1. amorphous SiO$_2$/HfO$_2$ stack with an oxide layer whose cations are 50% rubidium and 50% yttrium: ML-r2SCAN (remark: a learned potential made the glass; this method failed a lab check; the HfO2 is largely crystalline) V$_t$ shift -1.26 V
2. amorphous SiO$_2$/HfO$_2$ stack with an oxide layer whose cations are 75% beryllium and 25% technetium: ML-r2SCAN (remark: a learned potential made the glass; this method failed a lab check; the HfO2 is largely crystalline) V$_t$ shift 0.00 V
3. amorphous SiO$_2$/HfO$_2$ stack with an oxide layer whose cations are 75% germanium and 25% dysprosium: ML-r2SCAN (remark: a learned potential made the glass; this method failed a lab check; the HfO2 is largely crystalline) V$_t$ shift -0.13 V
4. amorphous SiO$_2$/HfO$_2$ stack with an oxide layer whose cations are 75% molybdenum and 25% indium: ML-r2SCAN (remark: a learned potential made the glass; this method failed a lab check; the HfO2 is largely crystalline) V$_t$ shift -0.23 V
5. amorphous SiO$_2$/HfO$_2$ stack with an oxide layer whose cations are 75% zirconium and 25% cerium: ML-r2SCAN (remark: a learned potential made the glass; this method failed a lab check; the HfO2 is largely crystalline) V$_t$ shift -0.29 V
6. amorphous SiO2/HfO2 with an oxide layer of 75% Nd and 25% Mo: ML-r2SCAN (remark: a learned potential made the glass; this method failed a lab check; the HfO2 is largely crystalline) V$_t$ shift -0.45 V
7. amorphous SiO$_2$/HfO$_2$ stack with an oxide layer whose cations are 50% cerium and 50% radium: ML-r2SCAN (remark: a learned potential made the glass; this method failed a lab check; the HfO2 is largely crystalline) V$_t$ shift -0.74 V
8. amorphous SiO$_2$/HfO$_2$ stack with an oxide layer whose cations are 75% scandium and 25% aluminum: ML-r2SCAN (remark: a learned potential made the glass; this method failed a lab check; the HfO2 is largely crystalline) V$_t$ shift -0.07 V
9. amorphous SiO$_2$/HfO$_2$ stack with an oxide layer whose cations are 75% yttrium and 25% cerium: ML-r2SCAN (remark: a learned potential made the glass; this method failed a lab check; the HfO2 is largely crystalline) V$_t$ shift -0.44 V
10. amorphous SiO$_2$/HfO$_2$ gate stack with 10.9×10¹⁴ cations/cm² in its BeO_x dipole layer: ML-r2SCAN (remark: a learned potential made the glass; this method failed a lab check; the HfO2 is largely crystalline) V$_t$ shift 0.05 V
11. amorphous SiO2/HfO2 with an oxide layer of 75% Ca and 25% Dy: ML-r2SCAN (remark: a learned potential made the glass; this method failed a lab check; the HfO2 is largely crystalline) V$_t$ shift -0.77 V
12. amorphous SiO$_2$/HfO$_2$ stack with an oxide layer whose cations are 75% aluminum and 25% rubidium: ML-r2SCAN (remark: a learned potential made the glass; this method failed a lab check; the HfO2 is largely crystalline) V$_t$ shift -0.57 V
13. amorphous SiO$_2$/HfO$_2$ stack with an oxide layer whose cations are 75% strontium and 25% barium: ML-r2SCAN (remark: a learned potential made the glass; this method failed a lab check; the HfO2 is largely crystalline) V$_t$ shift -1.23 V
14. amorphous SiO$_2$/HfO$_2$ stack with an oxide layer whose cations are 50% cerium and 50% scandium: ML-r2SCAN (remark: a learned potential made the glass; this method failed a lab check; the HfO2 is largely crystalline) V$_t$ shift -0.38 V
15. amorphous SiO$_2$/HfO$_2$ stack with an oxide layer whose cations are 50% niobium and 50% bismuth: ML-r2SCAN (remark: a learned potential made the glass; this method failed a lab check; the HfO2 is largely crystalline) V$_t$ shift -0.43 V
16. amorphous SiO2/HfO2 with an oxide layer of V, at 3.6×10¹⁴ cations/cm²: ML-r2SCAN (remark: a learned potential made the glass; this method failed a lab check; the HfO2 is largely crystalline) V$_t$ shift -0.23 V
17. amorphous SiO$_2$/HfO$_2$ stack with an oxide layer whose cations are 50% protactinium and 50% strontium: ML-r2SCAN (remark: a learned potential made the glass; this method failed a lab check; the HfO2 is largely crystalline) V$_t$ shift -0.56 V
18. amorphous SiO2/HfO2 with an oxide layer of 75% P and 25% Ca: ML-r2SCAN (remark: a learned potential made the glass; this method failed a lab check; the HfO2 is largely crystalline) V$_t$ shift -0.55 V
19. amorphous SiO$_2$/HfO$_2$ stack with an oxide layer whose cations are 75% indium and 25% tin: ML-r2SCAN (remark: a learned potential made the glass; this method failed a lab check; the HfO2 is largely crystalline) V$_t$ shift -0.13 V
20. amorphous SiO$_2$/HfO$_2$ stack with an oxide layer whose cations are 75% yttrium and 25% samarium: ML-r2SCAN (remark: a learned potential made the glass; this method failed a lab check; the HfO2 is largely crystalline) V$_t$ shift -0.42 V
21. amorphous SiO$_2$/HfO$_2$ stack with an oxide layer whose cations are 75% germanium and 25% gallium: ML-r2SCAN (remark: a learned potential made the glass; this method failed a lab check; the HfO2 is largely crystalline) V$_t$ shift -0.01 V
22. amorphous SiO$_2$/HfO$_2$ stack with an oxide layer whose cations are 75% vanadium and 25% barium: ML-r2SCAN (remark: a learned potential made the glass; this method failed a lab check; the HfO2 is largely crystalline) V$_t$ shift -0.59 V
23. amorphous SiO$_2$/HfO$_2$ stack with an oxide layer whose cations are 50% silver and 50% thulium: ML-r2SCAN (remark: a learned potential made the glass; this method failed a lab check; the HfO2 is largely crystalline) V$_t$ shift -0.81 V
24. amorphous SiO2/HfO2 with an oxide layer of Hf: ML-r2SCAN (remark: a learned potential made the glass; this method failed a lab check; the HfO2 is largely crystalline) V$_t$ shift -0.17 V